Estimates, from a fitted model

For each compound: ML-estimated heat of formation [eV/atom]; ML-estimated highest phonon frequency ω_max [cm-1]; ML-estimated Hill shear modulus [GPa]; ML-estimated bulk modulus B [GPa]
Ca2Ni3S3Cl4O28: -1.1 1413 23 43
CsGeS2: -1.0 429 8 17
AgH2N: 0.08 2891 10 25
Cs3ZnI5: -1.5 147 5.3 10
P2S3: -0.25 557 11 14
P1.94As0.06O3: -1.8 1239 11 14
MnCl3: -1.3 371 10 15
V5Ga3: -0.26 336 78 150